Surrogate-model predictions

Rh(001) on a LiYF₄(101) (scheelite structure) substrate | estimated r2SCAN+rVV10 (remark: this method failed a lab check: a work of adhesion's change between two substrates) | reversible work per unit area to separate the interface into two free surfaces 0.63 J/m2
TiN(001) on a Li-ended LiAlO₂(101) (γ-LiAlO2 structure) substrate | estimated r2SCAN+rVV10 (remark: this method failed a lab check: a work of adhesion's change between two substrates) | reversible work per unit area to separate the interface into two free surfaces 0.72 J/m2
rhombohedral RbLuS₂(0001) covered by rhombohedral NaHoS₂(101̄1) | estimated r2SCAN+rVV10 | work per unit area to separate the interface into two free surfaces 0.5 J/m2
orthorhombic NbB(111) covered by tetragonal NbP(103) | estimated r2SCAN+rVV10 | work per unit area to separate the interface into two free surfaces 3.56 J/m2
orthorhombic PtGe₂(101) covered by hexagonal MnBi(101̄0) | estimated r2SCAN+rVV10 | work per unit area to separate the interface into two free surfaces 1.5 J/m2
trigonal CaIr₂P₂(101̄0) covered by L12 HfIr₃(110) | estimated r2SCAN+rVV10 (remark: this method failed a lab check: work of separation) | work per unit area to separate the interface into two free surfaces 3.3 J/m2
cubic NaCl(100) covered by L10 MnPt(001) | estimated r2SCAN+rVV10 (remark: this method failed a lab check: work of separation) | work per unit area to separate the interface into two free surfaces 0.58 J/m2
pyrite-type RuSe₂(100) covered by chalcopyrite MgGeAs₂(001) | estimated r2SCAN+rVV10 | work per unit area to separate the interface into two free surfaces 1.63 J/m2
wurtz-stannite Cu₂MgSiS₄(010) covered by fcc Pt(100) | estimated r2SCAN+rVV10 (remark: this method failed a lab check: work of separation) | work per unit area to separate the interface into two free surfaces 1.6 J/m2
cubic AlAs(100) covered by hexagonal Ru(101̄0) | estimated r2SCAN+rVV10 (remark: this method failed a lab check: work of separation) | work per unit area to separate the interface into two free surfaces 3.32 J/m2
hexagonal Hf₅Ge₃(101̄0) covered by tetragonal W₂B(001) | estimated r2SCAN+rVV10 | work per unit area to separate the interface into two free surfaces 4.94 J/m2
tetragonal VNi₃(112) covered by hexagonal NiSb(0001) | estimated r2SCAN+rVV10 | work per unit area to separate the interface into two free surfaces 3.91 J/m2
orthorhombic LaInO₃(001) covered by D03 Fe₃Al(110) | estimated r2SCAN+rVV10 (remark: this method failed a lab check: work of separation) | work per unit area to separate the interface into two free surfaces 2.7 J/m2
delafossite PtCoO₂(011̄2) covered by cubic ZrIr₃(110) | estimated r2SCAN+rVV10 | work per unit area to separate the interface into two free surfaces 3.03 J/m2
R-3m Bi(01-12) on I41/a CaMoO4(101) | estimated r2SCAN+rVV10 (remark: this method failed a lab check: work of separation) | work per unit area to separate the interface into two free surfaces 0.34 J/m2
I-42d CuAlTe2(110) on P3121 GeO2(10-11) | estimated r2SCAN+rVV10 | work per unit area to separate the interface into two free surfaces 1.13 J/m2
cubic ScPd₃(100) covered by cubic NbC(100) | estimated r2SCAN+rVV10 | work per unit area to separate the interface into two free surfaces 2.47 J/m2
D03 LaMg₃(110) covered by fcc Co(110) | estimated r2SCAN+rVV10 | work per unit area to separate the interface into two free surfaces 2.97 J/m2
orthorhombic Si₂CN₄(100) covered by MoSi2-type TaNi₂(112) | estimated r2SCAN+rVV10 (remark: this method failed a lab check: work of separation) | work per unit area to separate the interface into two free surfaces 2.56 J/m2
Fm-3m Co2MnAl(100) on P-4m2 InGaAs2(112) [zincblende (110)] | estimated r2SCAN+rVV10 (remark: this method failed a lab check: work of separation) | work per unit area to separate the interface into two free surfaces 2.24 J/m2
tetragonal BiOCl(001) covered by orthorhombic Ir₂Si(001) | estimated r2SCAN+rVV10 (remark: this method failed a lab check: work of separation) | work per unit area to separate the interface into two free surfaces 0.52 J/m2
cubic SiGe(110) covered by rhombohedral LaAlO₃(101̄4) | estimated r2SCAN+rVV10 | work per unit area to separate the interface into two free surfaces 2.38 J/m2
I4/mcm Ta2Si(211) on Fm-3m Ag(111) | estimated r2SCAN+rVV10 | work per unit area to separate the interface into two free surfaces 2.67 J/m2
Hf(0001) on an Al-ended Nb₂AlC(0001) (211 MAX structure) substrate | estimated r2SCAN+rVV10 (remark: this method has passed no lab check, and failed one on pairs that react) | reversible work per unit area to separate the interface into two free surfaces 3.75 J/m2